Compound  Space group  System  Theory  Remark  Result
amorphous Hf82La11Sb7 oxide  -  -  ML-r²SCAN with HSE06's shift  a learned potential made the glass; this method failed a lab check  estimated Tauc gap 5.1 eV
cubic TiNb  Pm$\bar{3}$m  (110) face  ML-RPBE  -  adsorption energy of H2O by RPBE -0.7 eV